Learned estimates of DFT results for materials that may not exist (not first-principles results).

formula & space group & case & method & result \\
\hline
C₅H₆NpBr₄N & P1̄ & - & ML-r2SCAN+rVV10 & electron effective mass 27 m₀ \\
PtScTaO₆ & P4₂nm & - & ML-hybrid DFT (HSE06) & optical permittivity ε_opt 5.3 \\
Mg₂MnSc₃S₈ & C2/m & (111̄) surface plane & ML-DFT (r2SCAN) & ionization potential (IP) 5.7 eV \\
Nb₄Ni₅ & P2₁/m & - & ML-DFT (r2SCAN) & estimated energy band gap 0.0 eV \\